Values estimated by a neural network for materials that may not exist (not simulated directly):

ML-HSE06+SOC gives a ZnxCd1−xSe (x = 0.375)/Cd0.375Mg0.625S0.125Se0.875 heterostructure grown on InP(001) (remark: this method failed a lab check) an electron barrier from the first layer into the second of 0.49 eV.
ML-HSE06+SOC gives an In0.3125Ga0.6875P0.5625Sb0.4375/InxAl1−xAs (x = 0.3125) heterostructure grown on GaAs(001) (remark: this method failed a lab check) an electron barrier from the first layer into the second of 0.01 eV.
ML-HSE06+SOC gives InAs0.75P0.25/In0.4375Al0.5625As on InAs(001) (remark: this method failed a lab check) an electron barrier from the first layer into the second of 0.59 eV.
ML-HSE06+SOC gives an InxAl1−xAs (x = 0.9375)/InxGa1−xAs (x = 0.625) heterostructure grown on InP(001) (remark: this method failed a lab check) an electron barrier from the first layer into the second of 0.00 eV.
ML-HSE06+SOC predicts that an In0.5Al0.0625Ga0.4375As/AlxGa1−xSb (x = 0.0625) heterostructure grown on CdSe0.6875Te0.3125(110) (remark: this method failed a lab check) has an electron barrier from the first layer into the second of 0.91 eV.
ML-HSE06+SOC gives an InxAl1−xAs (x = 0.6875)/InxAl1−xP (x = 0.875) heterostructure grown on InP(001) (remark: this method failed a lab check) an electron barrier from the first layer into the second of 0.20 eV.
ML-HSE06+SOC predicts that an InxGa1−xAs (x = 0.6875)/Al0.25Ga0.75As0.1875P0.5625Sb0.25 heterostructure grown on GaAs(110) (remark: this method failed a lab check) has an electron barrier from the first layer into the second of 0.75 eV.
ML-HSE06+SOC gives an InP/GaAs1−xSbx (x = 0.0625) heterostructure grown on InP(001) (remark: this method failed a lab check) an electron barrier from the first layer into the second of -0.14 eV.
ML-HSE06+SOC gives InAs0.6875P0.3125/In0.9375Ga0.0625As on GaSb(001) (remark: this method failed a lab check) an electron barrier from the first layer into the second of -0.15 eV.
ML-HSE06+SOC gives AlSb/In0.3125Al0.6875As0.4375Sb0.5625 on GaAs(001) (remark: this method failed a lab check) an electron barrier from the first layer into the second of 0.14 eV.
ML-HSE06+SOC predicts that an In0.625Ga0.375As0.5625P0.4375/InxAl1−xP (x = 0.1875) heterostructure grown on InP(001) (remark: this method failed a lab check) has an electron barrier from the first layer into the second of 0.28 eV.
ML-HSE06+SOC predicts that an InxGa1−xAs (x = 0.4375)/GaAs heterostructure grown on In0.625Ga0.375As(001) (remark: this method failed a lab check) has an electron barrier from the first layer into the second of 0.20 eV.